Estimates for ideal, clean interfaces

ML-predicted r2SCAN+rVV10 predicts that Fm-3m Co2MnGa(100) on Pm-3m SrTiO3(110) (remark: this method failed a lab check: work of separation) has a work of separation of 1.79 J/m².
ML-predicted r2SCAN+rVV10 gives P42/mnm MoO2(100) on Fm-3m Pd(100) a work of separation of 1.62 J/m².
ML-predicted r2SCAN+rVV10 predicts that rhombohedral Bi(011̄2) deposited on cubic NbRuSb(110) (remark: this method failed a lab check: work of separation) has a work of separation of 1.59 J/m².
ML-predicted r2SCAN+rVV10 gives monoclinic MoTe₂(001) deposited on rhombohedral PdCoO₂(011̄2) a work of separation of 0.69 J/m².
ML-predicted r2SCAN+rVV10 predicts that the CuZn(110)–YAlO₃(010) interface (remark: this method failed a lab check: a work of adhesion's change between two substrates) has a work of separation of 1.78 J/m².
ML-predicted r2SCAN+rVV10 predicts that R-3m RbSmO2(0001) on P63mc AlN(0001)B has a work of separation of 0.9 J/m².
ML-predicted r2SCAN+rVV10 predicts that cubic Ag(100) deposited on cubic LiAlSi(100) (remark: this method failed a lab check: work of separation) has a work of separation of 2.01 J/m².
ML-predicted r2SCAN+rVV10 gives cubic Fe₃O₄(100) deposited on orthorhombic PdSi(101) a work of separation of 1.67 J/m².
ML-predicted r2SCAN+rVV10 gives hexagonal ZnS(0001)A deposited on cubic Cs₂PbCl₆(111) a work of separation of 0.85 J/m².
ML-predicted r2SCAN+rVV10 predicts that Pm-3m Ti3InN(111) on P-4m2 AlInAs2(100) [zincblende (110)] (remark: this method failed a lab check: work of separation) has a work of separation of 2.07 J/m².
ML-predicted r2SCAN+rVV10 gives P63/mmc Hf(10-11) on P63/mmc AgAlO2(10-10) (remark: this method failed a lab check: work of separation) a work of separation of 3.6 J/m².
ML-predicted r2SCAN+rVV10 predicts that tetragonal CuAu(110) deposited on orthorhombic W₂C(101) has a work of separation of 3.66 J/m².
ML-predicted r2SCAN+rVV10 predicts that I4/mmm MoSi2(101) on Pm-3m YPt3(100) has a work of separation of 4.54 J/m².
ML-predicted r2SCAN+rVV10 predicts that P4/nmm ZrSiSe(001) on Pm-3m Cu3Au(100) has a work of separation of 1.52 J/m².
ML-predicted r2SCAN+rVV10 gives monoclinic CuNbO₃(110) deposited on tetragonal Bi₂O₂Te(101) a work of separation of 0.6 J/m².
ML-predicted r2SCAN+rVV10 gives P63/mmc Ru(10-11) on P63/mmc Ta2GaC(0001) a work of separation of 6.05 J/m².
ML-predicted r2SCAN+rVV10 predicts that cubic Rh(111) deposited on cubic CaSe(100) (remark: this method failed a lab check: work of separation) has a work of separation of 1.44 J/m².
ML-predicted r2SCAN+rVV10 predicts that cubic Ag(110) deposited on hexagonal TiB₂(0001) has a work of separation of 3.29 J/m².
ML-predicted r2SCAN+rVV10 predicts that cubic LaRu₂(111) deposited on hexagonal Ta₃AlC₂(0001) has a work of separation of 3.36 J/m².
ML-predicted r2SCAN+rVV10 predicts that Im-3m Li(100) on R-3c GaBO3(10-14) (remark: this method failed a lab check: work of separation) has a work of separation of 1.33 J/m².
ML-predicted r2SCAN+rVV10 gives hexagonal Hf₅Al₃N(101̄1) deposited on orthorhombic TiGe₂(111) a work of separation of 3.12 J/m².
ML-predicted r2SCAN+rVV10 predicts that TiSi₂(010) (Cmcm) deposited on cubic YPt₂(100) has a work of separation of 3.35 J/m².
ML-predicted r2SCAN+rVV10 gives P63/mmc Hf(10-10) on I4/mmm WSi2(110) a work of separation of 4.12 J/m².
ML-predicted r2SCAN+rVV10 predicts that orthorhombic Cu₃Sn(021) deposited on cubic RuAl(110) has a work of separation of 3.06 J/m².